Sr4MoSn5O16 (Cm) | ML-r²SCANh | formation enthalpy: -2.35 eV/atom